At the ML-DFT (r2SCAN) level, amorphous Fe-Cu-B-Co (9 at.% Cu, 6 at.% B and 5 at.% Co, balance Fe) (remark: a learned potential made the glass) shows a dens. of 7.7 g/cm^3. At the ML-r2SCAN+rVV10 level, FeSc2TaS6 (iron scandium tantalum sulfide) [I-4m2, no. 119] shows a predicted band gap of 0.0 eV.